Surrogate-model predictions

At the estimated r2SCAN+rVV10 level, a CrB4(001)/NdAlO3(0001) stack (remark: this method failed a lab check: work of separation) shows a W_sep of 1.8 J m-2.

According to estimated r2SCAN+rVV10, a SnTe(100)/GaAs(100) stack has a W_sep of 0.7 J m-2.

At the estimated r2SCAN+rVV10 level, P63/mmc Ta2GaC(0001) on Fm-3m BaF2(111) (remark: this method failed a lab check: work of separation) shows a W_sep of 0.8 J m-2.

At the estimated r2SCAN+rVV10 level, Pd(001) on Sr2TiO4(001) (K2NiF4 structure) (remark: this method failed a lab check: a work of adhesion's change between two substrates) shows a W_sep of 1.2 J m-2.

At the estimated r2SCAN+rVV10 level, a VRh3(100)/ferroelectric orthorhombic ZrO2(100) stack (remark: this method failed a lab check: work of separation) shows a W_sep of 2.8 J m-2.

According to estimated r2SCAN+rVV10, P42/mnm MoO2(001) on Fm-3m SrTe(100) (remark: this method failed a lab check: work of separation) has a W_sep of 1.2 J m-2.

At the estimated r2SCAN+rVV10 level, Fm-3m Co2FeAl(110) on P4/nmm BiOCl(001) (remark: this method failed a lab check: work of separation) shows a W_sep of 0.5 J m-2.

At the estimated r2SCAN+rVV10 level, F-43m GaAs(110) on Cmc21 Bi2GeO5(100) shows a W_sep of 1.1 J m-2.